Surrogate-model predictions

Formula, Theory, Remark, Work per unit area to separate the interface into two free surfaces [J m⁻²]
bct indium(110) on monoclinic bismuth vanadate (010), estimated r2SCAN+rVV10, this method failed a lab check: work of separation, 0.62